## MgNiPt3O8 (R-3m)
ML-r2SCAN+U results
equivalent Debye temperature for the first phonon frequency moment: 770 K

## Na2CO3 (C2)
ML-DFT (r2SCAN) results
equivalent Debye temperature for the first phonon frequency moment: 915 K

## Sr2Zr7O16 (R-3)
ML-DFT (r2SCAN) results
equivalent Debye temperature for the first phonon frequency moment: 676 K

## ScAl2Zn3Cr12Se24 (Pnnm)
ML-DFT (r2SCAN) results
equivalent Debye temperature for the first phonon frequency moment: 348 K

## CaNi2Si2 (I4/mmm)
ML-DFT (r2SCAN) results
equivalent Debye temperature for the first phonon frequency moment: 448 K

## SrCa2SnS4 (P2/m)
ML-r2SCAN+rVV10 results
equivalent Debye temperature for the first phonon frequency moment: 320 K

## Cs2HfF6 (Immm)
ML-DFT (r2SCAN) results
equivalent Debye temperature for the first phonon frequency moment: 406 K

## Tl3CuF8 (R-3m)
ML-DFT (r2SCAN) results
equivalent Debye temperature for the first phonon frequency moment: 393 K

## LiCd2AlTe4 (R3c)
ML-r2SCAN+rVV10 results
equivalent Debye temperature for the first phonon frequency moment: 275 K

## RaCo(SO4)2 (P-1)
ML-r2SCAN+U results
equivalent Debye temperature for the first phonon frequency moment: 905 K

## Li4CrO4 (Cmcm)
ML-r2SCAN+U results
equivalent Debye temperature for the first phonon frequency moment: 806 K

## CaSiF6 (R-3)
ML-DFT (r2SCAN) results
equivalent Debye temperature for the first phonon frequency moment: 694 K

## Cd2Ca2SbAsO (I4mm)
ML-r2SCAN+rVV10 results
equivalent Debye temperature for the first phonon frequency moment: 306 K

## HfZr12 (Fm-3m)
ML-DFT (r2SCAN) results
equivalent Debye temperature for the first phonon frequency moment: 246 K

## Sr3P4O13 (P-1)
ML-DFT (r2SCAN) results
equivalent Debye temperature for the first phonon frequency moment: 923 K

## ScGa12CuGe9 (P4/mnc)
ML-DFT (r2SCAN) results
equivalent Debye temperature for the first phonon frequency moment: 262 K

## CaGeN2 (Cmce)
ML-DFT (r2SCAN) results
equivalent Debye temperature for the first phonon frequency moment: 722 K

## YLu2AlTe6 (R3)
ML-DFT (r2SCAN) results
equivalent Debye temperature for the first phonon frequency moment: 216 K

## BeHfN2 (Pna2_1)
ML-DFT (r2SCAN) results
equivalent Debye temperature for the first phonon frequency moment: 891 K

## Ba(O2)2 (P2_1/c)
ML-DFT (r2SCAN) results
equivalent Debye temperature for the first phonon frequency moment: 558 K

## La5Mn2Bi4Mo2O20 (P21/c)
ML-r2SCAN+U results
equivalent Debye temperature for the first phonon frequency moment: 544 K

## RbC4O2N2H3S (C2/m)
ML-DFT (r2SCAN) results
equivalent Debye temperature for the first phonon frequency moment: 1716 K

## Ba3Ho2Ca2PtO10 (P2_1/m)
ML-DFT (r2SCAN) results
equivalent Debye temperature for the first phonon frequency moment: 535 K

## SbAsO4 (I4_1md)
ML-DFT (r2SCAN) results
equivalent Debye temperature for the first phonon frequency moment: 695 K